In place of calculations or measurements, all entries below give a machine-learned model's estimate of what the named method would yield. Some random noise has been added.

The predicted binding energy (positive if they attract) (between neutral defects) for the Hf-Cl pair (Hf_i–Cl_i) in antiferrodistortive strontium titanate, using surrogate HSE06, is 4.28 eV.
With the surrogate HSE06 functional, the pair binding energy (positive if bound) for neutral defects for Br on N's site next to interstitial Pt in beta-Si3N4 (P63/m) works out to about 1.09 eV.
Method: surrogate HSE06; property: binding energy (positive = bound) for neutral pair from neutral constituents; structure: Mg on C's site next to Ru on C's site in C (Fd-3m); value: about 3.1 eV.
The predicted binding energy (positive if they attract) (between neutral defects) for interstitial Sc next to interstitial Ta in 2H-MoS2 (P63/mmc), using surrogate HSE06, is 0.57 eV.
With exchange and correlation described by surrogate HSE06, the binding energy (positive if they attract) (between neutral defects) for a complex of Zn-site Sc and a vacant O site in zinc oxide (ZnO) is -0.2 eV.
Q: What is the surrogate HSE06 pair binding energy (energy of the isolated neutral defects minus that of the neutral pair) for a single carbon atom replacing Se immediately neighbouring the Ag_W substitutional defect in 1L-WSe2? A: 1.14 eV.
What does surrogate HSE06 give for the binding energy (positive if bound) for neutral defects of the vacancy–Ru complex (V_Ti–Ruᵢ) in anatase (TiO₂)? 6.8 eV.
Surrogate HSE06 puts the binding energy Eb (neutral pair from neutral constituents, isolated defects minus complex) for the complex formed by a vanadium dopant on a tin site and lithium at an interstitial site in α-SnO (P4/nmm, tetragonal) at 0.7 eV.
